# Values estimated by a neural network for known or invented materials (not calculations)

With ML-HSE06 + spin-orbit coupling, we obtain for the AlSb₀.₉₃₇₅P₀.₀₆₂₅/Ga₀.₃₇₅Al₀.₆₂₅Sb interface, strained to AlAs₀.₂₅Sb₀.₇₅ (110) (remark: this method failed a lab check) a hole barrier from the first layer into the second of -0.24 eV.
Calculations on Tm replacing Cu in Cu$_3$NbS$_4$ (space group P-43m) with ML-r²SCAN with HSE06 band edges (remark: further charges may be stable; 4f levels left out) yield a transition level above valence band (+1/0) of 1.89 eV.
Calculations on TiSb₂ on top of F-terminated diamond (001) with ML-r²SCAN with HSE06 band edges (remark: this method failed a lab check) yield an electron barrier of 1.03 eV.
Calculations on Cs₅Tb₃Be₃Te₂S₁₀ (space group P2) with ML-r2SCAN meta-GGA yield a bulk modulus of 29.3 GPa.
With ML-r2SCAN meta-GGA, we obtain for the (100) surface of Li2Ni2O3 (space group P2/c) an ionization energy of 3.93 eV.
With ML-r2SCAN meta-GGA, we obtain for BeCr2S4 (space group Fd-3m) (temperature: 300) a mean lattice thermal conductivity with one isotope of each element at 300 K by the Boltzmann equation in r2SCAN of 30.4 W/(m K).
Calculations on NbB on top of diamond (110) with ML-r2SCAN meta-GGA yield an interface energy of 4.50 J/m².
Calculations on MoIr on top of 3C-SiC (001) with ML-r2SCAN meta-GGA yield an interface energy of 1.86 J/m².
With ML-r2SCAN meta-GGA, we obtain for BaGaH₅ (space group P2₁/c) a mean electron mass of 0.79 m_e.
Calculations on the (110) surface of Cu2BeZrS4 (space group Pmn21) (from the bulk band edges) with ML-r2SCAN meta-GGA yield an ionization energy of 5.36 eV.
With ML-r²SCAN+rVV10, we obtain for the ordered In₀.₅Al₀.₅N (101) surface (space group I4̄2d) a surface energy of 2.56 J/m2.
Calculations on Li₂CuBr₄ (space group C2/m) with ML-r²SCAN+D4 yield an energy of formation of -1.14 eV/atom.